Approximate values: calculated results with some random noise added.

[approximate r2SCAN+rVV10 with HSE06 band edges] The n-SBH for Na (110)/SiC (11−20) (4H type) is about 1.55 eV.
Checked the approximate r²SCAN (-1/0) acceptor level above the valence band for the magnesium-hafnium pair (MgSi–HfSi) in beta-Si3N4 and got 0.15 eV.
Approximate PBE0 | the silicon-aluminum pair (SiHf–AlSi) in HfSiO4 (I41/amd) (remark: Al_Si–Si_Hf(+1) can rearrange into a lower defect; Al_Si–Si_Hf can rearrange into a lower defect; the host may rearrange around Al_Si–Si_Hf(+1); the host may rearrange around Al_Si–Si_Hf(+2)) | (+1/+2) double donor level above the valence band | 0.7 eV
The approximate r²SCAN conduction band lineup (GaP measured from Si) for the interface of GaP on Si(001) is 0.41 eV.
In the case of largely disordered Al3Zr on HfO2, interfacial oxygen 7 nm⁻² (remark: a learned potential made the glass), the rigid work of separation from approximate r²SCAN is about 2.7 J/m^2.
Approximate HSE puts the binding energy ((C_O-F_O)⁺³ from C_O⁺² + F_O⁺¹, energy cost of separating the pair) for the fluorine-carbon pair (FO–CO) in ZrHfO4 (Pc, ordered mixed crystal) at about 0.11 eV.
We report the approximate HSE metastable (+1/+2) double donor level above the valence band for nitrogen on the oxygen site (NO) in ZnGaInO4 (P2/m, ordered mixed crystal) as about 1.15 eV.
For W alloyed with Bi (T = 600 K), the segregation energy at the most favorable site at the approximate r²SCAN level of theory is -2.8 eV.
For the silicon-calcium pair (SiAl–CaAl) in alpha-Al2O3, the metastable (-3/-2) triple acceptor level below the conduction band at the approximate HSE level of theory is about 0.32 eV.
The short answer is that the approximate r²SCAN migration energy (E_m) parallel to [0 0 1] for interstitial titanium (Ti_i) diffusion in rutile SnO2 (P42/mnm, +4 charge state) (remark: The lowest form's or the saddle's largest moves, in the smaller cell and then in HSE06, add up to over 0.8 Å, so HSE06's value is less sure) is 0.68 eV.
Applied to crystalline RuZn on HfO2, interfacial oxygen 7 nm⁻² (remark: a learned potential made the glass), approximate r²SCAN gives the rigid work of separation as about 1.93 J/m^2.
If you need the E_rel (lowest found at r = 3.61 Å, q = 0, zero at the nearest pair) for the sulfur-magnesium pair (SC–MgSi) in 4H-SiC, approximate r²SCAN gives about 1.08 eV.
For the vacancy-silicon pair (VO–SiLa) in hexagonal La2O3 (P-3m1), we find the approximate HSE binding energy (neutral defects, energy cost of separating the pair) to be about 0.13 eV.
For the segregation energy per defect of a Σ5(210) copper grain boundary with the atom at its most crowded site removed, approximate r²SCAN yields -1.29 eV.
With exchange and correlation described by approximate HSE, the (0/+1) donor level above the valence band for the tin-carbon pair (SnGa–CN) in wurtzite GaN (P63mc) is -0.29 eV.
Method: approximate r²SCAN; property: interface segregation energy with respect to a bulk-like site in Si0.5Ge0.5; structure: tellurium replacing germanium or silicon at the interface of Si0.5Ge0.5 grown on (001)-oriented germanium (sheet concentration of 1.55×10¹⁴ atoms/cm²) (remark: the alloy is an ordered stand-in); value: 0.0 eV.
The energy of the interstitial configuration at the interface, measured from the primary interface site for Cu as an interstitial at the interface of Al0.25Ga0.75N on GaN(0001) (2.85×10¹⁴ per cm²), according to approximate r²SCAN, is about 0.00 eV.
